Machine-learning estimates, not calculations

film of tetragonal TaNi$_2$(110) on hexagonal ZrB$_2$(10$\bar{1}$1) by surrogate r2SCAN+rVV10 => ideal work of separation 4.25 J/m^2
film of rhombohedral KBiS$_2$(10$\bar{1}$4) on cubic GeTe(100) by surrogate r2SCAN+rVV10 => ideal work of separation 0.66 J/m^2
film of tetragonal TiAl$_3$(112) on orthorhombic BaPdS$_2$(010) by surrogate r2SCAN+rVV10 (remark: this method failed a lab check: work of separation) => ideal work of separation 1.17 J/m^2
film of rhombohedral Sb$_2$Te$_3$(0001) on cubic Cs$_2$SnCl$_6$(111) by surrogate r2SCAN+rVV10 => ideal work of separation 0.23 J/m^2
film of tetragonal Mn$_3$Ga(001) on cubic Cr$_3$Si(110) by surrogate r2SCAN+rVV10 => ideal work of separation 4.75 J/m^2
film of cubic Li(111) on hexagonal Hf(0001) by surrogate r2SCAN+rVV10 => ideal work of separation 1.84 J/m^2
film of cubic YB$_6$(111) on orthorhombic SrIn$_2$O$_4$(100) by surrogate r2SCAN+rVV10 (remark: this method failed a lab check: work of separation) => ideal work of separation 1.97 J/m^2
I4/mcm Ta2Ni(211) on Fm-3m Ag(111) by surrogate r2SCAN+rVV10 => ideal work of separation 3.09 J/m^2
film of tetragonal Ta$_2$B(101) on orthorhombic CaTi$_2$O$_4$(010) by surrogate r2SCAN+rVV10 => ideal work of separation 3.1 J/m^2
film of tetragonal NiSi$_3$P$_4$(100) on orthorhombic TlF(100) by surrogate r2SCAN+rVV10 => ideal work of separation 0.28 J/m^2
La(001)/β-silicon nitride-structured Si$_3$N$_4$(0001) interface by surrogate r2SCAN+rVV10 (remark: this method failed its lab check) => ideal work of separation 2.62 J/m^2
film of orthorhombic WP$_2$(010) on orthorhombic CoB(001) by surrogate r2SCAN+rVV10 => ideal work of separation 3.85 J/m^2
P63/mmc Hf(10-10) on Immm LiC(101) by surrogate r2SCAN+rVV10 (remark: this method failed a lab check: work of separation) => ideal work of separation 1.75 J/m^2
film of cubic GaN(110) on cubic Mg$_2$Si(110) by surrogate r2SCAN+rVV10 => ideal work of separation 2.25 J/m^2
P4/mbm Hf3Ge2(111) on P63/mmc Cd(0001) by surrogate r2SCAN+rVV10 => ideal work of separation 2.08 J/m^2
P6/mmm ScB2(11-20) on Fm-3m ScB12(110) by surrogate r2SCAN+rVV10 => ideal work of separation 4.28 J/m^2
film of cubic YbHg(100) on cubic Rh(111) by surrogate r2SCAN+rVV10 => ideal work of separation 3.48 J/m^2
film of rhombohedral LiPb(11$\bar{2}$0) on trigonal AlPO$_4$(0001) by surrogate r2SCAN+rVV10 (remark: this method failed a lab check: work of separation) => ideal work of separation 1.24 J/m^2
film of tetragonal ZrAl$_3$(101) on orthorhombic InS(010) by surrogate r2SCAN+rVV10 (remark: this method failed a lab check: work of separation) => ideal work of separation 2.09 J/m^2
Os(0001)/LiF(110) interface by surrogate r2SCAN+rVV10 (remark: this method failed a lab check: a work of adhesion's change between two substrates) => ideal work of separation 0.7 J/m^2
film of cubic PdGa(100) on tetragonal ZnF$_2$(100) by surrogate r2SCAN+rVV10 (remark: this method failed a lab check: work of separation) => ideal work of separation 0.6 J/m^2
Pm-3m NdZn(111) on Fm-3m Cu(110) by surrogate r2SCAN+rVV10 => ideal work of separation 2.76 J/m^2
film of cubic HfB$_{12}$(111) on cubic InAs(111)A by surrogate r2SCAN+rVV10 (remark: this method failed a lab check: work of separation) => ideal work of separation 2.02 J/m^2
I41/amd Mo2N(001) on P63/mmc VP(10-10) by surrogate r2SCAN+rVV10 => ideal work of separation 3 J/m^2
Mo(110)/WB(110) interface by surrogate r2SCAN+rVV10 (remark: this method has passed no lab check, and failed one on pairs that react) => ideal work of separation 4.61 J/m^2
film of cubic PtAl(111) on trigonal La$_2$O$_3$(0001) by surrogate r2SCAN+rVV10 (remark: this method failed a lab check: work of separation) => ideal work of separation 1.68 J/m^2
film of monoclinic BiSe$_2$(100) on cubic CdSe(110) by surrogate r2SCAN+rVV10 => ideal work of separation 0.77 J/m^2
Pt$_3$Sn(111)/MoN(10$\bar{1}$1) interface by surrogate r2SCAN+rVV10 (remark: this method has passed no lab check, and failed one on pairs that react) => ideal work of separation 2.74 J/m^2
film of cubic K(100) on tetragonal SrWO$_4$(001) by surrogate r2SCAN+rVV10 (remark: this method failed a lab check: work of separation) => ideal work of separation 0.42 J/m^2
Sc(0001)/BeAl$_2$O$_4$(100) interface by surrogate r2SCAN+rVV10 (remark: this method failed a lab check: a work of adhesion's change between two substrates) => ideal work of separation 2.63 J/m^2
film of hexagonal Zr$_2$InN(0001) on cubic HgF$_2$(111) by surrogate r2SCAN+rVV10 (remark: this method failed a lab check: work of separation) => ideal work of separation 6.38 J/m^2
film of trigonal SiTe$_2$(10$\bar{1}$0) on monoclinic LaNbO$_4$(22$\bar{1}$) by surrogate r2SCAN+rVV10 (remark: this method failed a lab check: work of separation) => ideal work of separation 0.42 J/m^2